* gallium molybdenum chloride GaMoCl4 (I4_1md, No. 109): ML-r²SCAN+U and HSE06 absolute value of the hydrostatic piezoelectric modulus dh 2.55 pC/N